Surrogate-model predictions

With surrogate r2SCAN+rVV10, we obtain for orthorhombic ZnGeN₂(100) with a rhombohedral ScAlCO(011̄2) overlayer a W_sep of 1.59 J/m². Calculations on rhombohedral PtTe(0001) with a C15 YNi₂(110) overlayer with surrogate r2SCAN+rVV10 yield a W_sep of 2.17 J/m². With surrogate r2SCAN+rVV10, we obtain for cubic KCl(100) with a fcc Cu(100) overlayer (remark: this method failed a lab check: work of separation) a W_sep of 0.36 J/m². Calculations on cubic Mo₃Si(111) with an orthorhombic Nb₂B₃(010) overlayer with surrogate r2SCAN+rVV10 yield a W_sep of 5.31 J/m². With surrogate r2SCAN+rVV10, we obtain for hexagonal Hf₅Ge₃(101̄0) with a cubic YSe(100) overlayer a W_sep of 1.99 J/m². With surrogate r2SCAN+rVV10, we obtain for Im-3m Na(100) on P-62m CaAgP(10-10) (remark: this method failed a lab check: work of separation) a W_sep of 1.17 J/m². Calculations on P4/nmm LaCuOS(102) on F-43m ZnSe(100) with surrogate r2SCAN+rVV10 yield a W_sep of 0.87 J/m². With surrogate r2SCAN+rVV10, we obtain for orthorhombic Fe₃Al₂Si₄(010) with a tetragonal Mo₅Si₃(101) overlayer a W_sep of 3.75 J/m². Calculations on R-3m B(10-11) on F-43m InAs(110) with surrogate r2SCAN+rVV10 yield a W_sep of 1.76 J/m². Calculations on hexagonal LaGa₂(0001) with a hexagonal Pt₂B(0001) overlayer with surrogate r2SCAN+rVV10 yield a W_sep of 3.45 J/m². With surrogate r2SCAN+rVV10, we obtain for tetragonal BaNb₄O₆(001) with a WC-type MoP(101̄0) overlayer a W_sep of 1.59 J/m². Calculations on cubic ZrB₁₂(100) with a cubic HfRu(100) overlayer with surrogate r2SCAN+rVV10 yield a W_sep of 4.82 J/m². With surrogate r2SCAN+rVV10, we obtain for tetragonal SnO(001) with a cubic RbCaF₃(100) overlayer a W_sep of 0.18 J/m². Calculations on orthorhombic Sb₂S₃(100) with a tetragonal K₂HgO₂(001) overlayer with surrogate r2SCAN+rVV10 yield a W_sep of 0.26 J/m². With surrogate r2SCAN+rVV10, we obtain for Fm-3m Ir(100) on I4/mmm Pa(110) a W_sep of 6.55 J/m². With surrogate r2SCAN+rVV10, we obtain for cubic RbCl(100) with a tetragonal MoSi₂(101) overlayer (remark: this method failed a lab check: work of separation) a W_sep of 0.36 J/m². With surrogate r2SCAN+rVV10, we obtain for hexagonal NbB₂(101̄1) with a tetragonal Zr₃Te(110) overlayer a W_sep of 4.14 J/m². With surrogate r2SCAN+rVV10, we obtain for P4mm BaTiO3(110) on I-42d CuInSe2(103) a W_sep of 0.72 J/m². Calculations on cubic TiRu(111) with a cubic BaMoO₃(111) overlayer with surrogate r2SCAN+rVV10 yield a W_sep of 3.27 J/m². With surrogate r2SCAN+rVV10, we obtain for P63/mmc Zr(10-10) on Fm-3m Al(111) a W_sep of 3.07 J/m². With surrogate r2SCAN+rVV10, we obtain for pyrochlore La₂Sn₂O₇(100) with a C49 ZrSi₂(010) overlayer (remark: this method failed a lab check: work of separation) a W_sep of 2.75 J/m². Calculations on cubic RbCaF₃(110) with a bcc Cs(100) overlayer with surrogate r2SCAN+rVV10 (remark: this method failed a lab check: work of separation) yield a W_sep of 0.29 J/m². Calculations on tetragonal NbTe₄(100) with a cubic MgAg(110) overlayer with surrogate r2SCAN+rVV10 yield a W_sep of 0.98 J/m². With surrogate r2SCAN+rVV10, we obtain for CuAu(101) on WSi2(001) (molybdenum disilicide structure) (remark: this method has passed no lab check, and failed one on pairs that react) a W_sep of 2.78 J/m². With surrogate r2SCAN+rVV10, we obtain for the Au(111)/TiSi-ended Mn5Si3-structured Ti₅Si₃(101̄1) interface (remark: this method has passed no lab check, and failed one on pairs that react) a W_sep of 3.09 J/m². Calculations on cubic GaP(111)B with a TiO₂(100) [P4₂/mnm] overlayer with surrogate r2SCAN+rVV10 yield a W_sep of 0.52 J/m². Calculations on antifluorite Ir₂P(100) with an orthorhombic Ir₂Si(001) overlayer with surrogate r2SCAN+rVV10 yield a W_sep of 4.55 J/m². Calculations on orthorhombic SrGa₂Te₄(010) with a fcc Pd(111) overlayer with surrogate r2SCAN+rVV10 (remark: this method failed a lab check: work of separation) yield a W_sep of 1.1 J/m². Calculations on the Pd(001)/In₂O₃(112̄0) (corundum type) interface with surrogate r2SCAN+rVV10 (remark: this method failed a lab check: a work of adhesion's change between two substrates) yield a W_sep of 1.65 J/m². Calculations on B20 PdGa(100) with an orthorhombic SrNbO₃(101) overlayer with surrogate r2SCAN+rVV10 yield a W_sep of 1.9 J/m². With surrogate r2SCAN+rVV10, we obtain for orthorhombic InOF(101) with a hexagonal NiAs(101̄0) overlayer (remark: this method failed a lab check: work of separation) a W_sep of 0.76 J/m². With surrogate r2SCAN+rVV10, we obtain for orthorhombic MgSiN₂(010) with a rhombohedral InF₃(101̄4) overlayer a W_sep of 2.6 J/m².